According to ML-r²SCAN with spin–orbit coupling, Sr2In2O5 (No. 46) has a conduction spin splitting coefficient α of 0.0574 eV Å.